{"compound": "AgCu2SbS4", "space_group": "I-42m", "system": "(112) surface", "method": "an ML model of the study of adsorption in HSE06 (starting from r²SCAN+rVV10's structures)", "HSE06 ΔE_ads(S) [eV]": 0.6}
{"compound": "Mg(BF4)2", "space_group": "C2/m", "method": "ML-r²SCAN", "average linear thermal expansivity at T = 300 K [10⁻⁶/K]": 24}
{"compound": "AuScSe2", "space_group": "R-3m, No. 166", "method": "ML-r²SCAN+rVV10", "r2SCAN-BTE orientationally averaged lattice thermal conductivity at 300 K in the isotopically pure limit [W m⁻¹ K⁻¹]": 5}
{"compound": "AlBN2", "space_group": "I-42d, No. 122", "method": "ML-r²SCAN", "static k value": 9}
{"compound": "Sn0.46Ga0.33Zn0.21O1.62 glass", "method": "ML-r²SCAN", "remark": "a learned potential made the glass", "total dielectric constant (electronic + ionic)": 14}
{"compound": "MgNaSb", "space_group": "F-43m, No. 216", "system": "(100) surface plane", "method": "ML-r²SCAN+rVV10", "surface formation energy [J m⁻²]": 0.6}
{"compound": "LiBe2AsH2", "space_group": "Cmcm, No. 63", "method": "ML-r²SCAN", "predicted band gap [eV]": 2.8}
{"compound": "Nb4CuAg3O12", "space_group": "Cmme, No. 67", "system": "(021) surface plane", "method": "ML-r²SCAN", "surface formation energy [J m⁻²]": 0.8}
{"compound": "La2CuSbO5", "space_group": "Ima2, No. 46", "method": "ML-r²SCAN", "shear modulus [GPa]": 39}
{"compound": "CoRhTe4", "space_group": "P2/m, No. 10", "system": "(10-1) surface plane", "method": "ML-r²SCAN+rVV10", "surface formation energy [J m⁻²]": 0.6}
{"compound": "orthorhombic Ag3AsS4 (010)/cubic Tl2PtCl6 (111) junction", "method": "ML-r²SCAN+rVV10 with HSE06 band edges", "ΔEv (Ag3AsS4 relative to Tl2PtCl6) [eV]": 1.3}
{"compound": "monolayer WSSe (Se side down) on ZrSiTe", "method": "ML-r²SCAN+rVV10", "unrelaxed work of adhesion [J m⁻²]": 0.3}